Machine-learning estimates for possibly hypothetical materials.

Within ML-r2SCAN, ReB2 on InAs(110) is found to have an interface energy of 2.53 J/m².

Within ML-r2SCAN, Co and Zr on each other's sites in orthorhombic CoFeZr6 (#38) (charge: 0) is found to have an energy to exchange two nearby atoms of 1.54 eV.

rhombohedral Mn4YS8 (#166) was studied in ML-PBEsol, where its formation energy equals -0.84 eV/atom.

non-crystalline SiO2-Al2O3-CaO (19 mol% Al2O3 and 7.1 mol% CaO, balance SiO2) was studied in ML-r²SCAN+rVV10 (remark: a learned potential made the glass), where its Young's modulus equals 77 GPa.

V2AlC on CdTe(001) was studied in ML-r2SCAN, where its interface energy equals 0.71 J/m².

triclinic C14H6N6Se(010) (#2) was studied in ML-r2SCAN, where its surface energy equals 0.07 J/m2.

Within an ML model of the study of adsorption in HSE06 (starting from r²SCAN's structures), the (010) surface of Zn15PtTe15 (Pmn21) is found to have an adsorption energy of S by HSE06 of 0.30 eV.

orthorhombic Pb6Ir2Ga4K6O25 (#55) was studied in ML-r2SCAN, where its shear modulus equals 44.1 GPa.

the P6/mmm TaB2(10-12)/Pnma SrH2(100) interface was studied in ML-r²SCAN+rVV10 with HSE06 band edges (remark: this method failed a lab check), where its electron barrier equals 1.31 eV.

Within ML-r²SCAN+rVV10, F-43m CdTe(110) with an I4/mcm TiSb2(110) overlayer (remark: this method failed a lab check) is found to have a work of separation of 0.84 J/m².

trigonal Al2Cd2S5(10-12) (#164) (from the bulk band edges) was studied in ML-r²SCAN+rVV10, where its ionization energy equals 5.75 eV.

Fluorine on the selenium site in orthorhombic Cs2Se2S (#26) (in the growth environment that most promotes this defect) was studied in ML-r²SCAN+rVV10 with HSE06 band edges (remark: further charges may be stable), where its formation energy with Fermi level in mid gap equals 0.99 eV.

Within ML-HSE06+SOC, the MgS0.625Se0.25Te0.125–HgxMg1−xSe (x = 0.625) heterointerface on a (001) GaSb substrate (remark: this method failed a lab check) is found to have an electron barrier from the first layer into the second of -1.58 eV.

1L-Sb2Te3 supported on NbSe2 was studied in ML-r²SCAN+rVV10, where its unrelaxed work of separation equals 0.31 J/m².

YPdCuZn (R3m) was studied in ML-r2SCAN, where its estimated band gap equals 0.00 eV.

Within ML-HSE06, tetragonal Ru2MgCaGe2 (#99) is found to have an estimated band gap of 0.00 eV.

orthorhombic MnSr2H6 (#64) was studied in ML-r2SCAN, where its hole mass equals 13.1 m_e.

Within ML-r²SCAN+rVV10, non-crystalline Ta2O5-SiO2-TiO2 (36.1 mol% Ta2O5 and 4.1 mol% TiO2, balance SiO2) (remark: a learned potential made the glass) is found to have a density of 5.12 g/cm³.

Within ML-HSE06+SOC, GaAs0.4375P0.5625/GaP on GaAs(110) (remark: this method failed a lab check) is found to have an electron barrier from the first layer into the second of -0.07 eV.

trigonal CrSmTeO6 (#163) was studied in ML-r²SCAN+U, where its hole mass equals 7.6 m_e.

C5H5Cs (Pnma) was studied in ML-HSE06, where its estimated band gap equals 5.04 eV.

non-crystalline SnO2-GeO2-P2O5 (28.6 mol% GeO2 and 14.3 mol% P2O5, balance SnO2) was studied in ML-r²SCAN+rVV10 (remark: a learned potential made the glass), where its formation energy equals -1.86 eV/atom.

Within ML-RPBE, hexagonal Al5Pd(0001) (#189) is found to have an adsorption energy of S by RPBE of -1.58 eV.

The (11-1) surface of Cs2NaScO3 (C2/m) was studied in ML-r2SCAN, where its ionization energy equals 2.90 eV.